Estimates, from a fitted model

# ML-estimated stiffness coefficient C13 [GPa]; ML-estimated volume per atom [Å^3]
Sr3N: 4.28, 36.8
Sr₀.₉₉Cu₀.₀₁H₂O₂: 10.2, 11.77
SrH2O2: 10.4, 11.96
GeO: 10.7, 15.04
ZnSb₂: 32.6, 29.6
Mn2Fe3Cl13: 9.4, 23.9
F (P6₃/mmc, no. 194): 2.27, 15.11
CaCd₂: 28.0, 25.7
Yb2MgO4 (I4/mmm): 76, 12.29
Ti₃Sn: 66, 17.93
Ca₅Sb₃ClO₁₂ (P6₃/m, no. 176): 63, 14.21
Si₃P₄: 41.6, 19.05